Learned estimates of DFT results for real and hypothetical materials.

According to ML-r²SCAN, ordered YAgSe$_{0.5}$Te$_{1.5}$ [Cm, #8] has a static dielectric constant of 18.4.
At the ML-r²SCAN and r²SCAN+rVV10 level, ordered SrNpAl$_{0.75}$Ga$_{0.25}$Se$_4$ [C2/c, #15] shows a static dielectric constant of 14.7.
According to ML-r²SCAN+U, CoBiSeO$_6$ [P$\bar{3}$1c, #163] has a static dielectric constant of 25.2.
According to ML-r²SCAN and r²SCAN+rVV10, Sc$_2$SbS$_7$ [C2, #5] has a static dielectric constant of 13.8.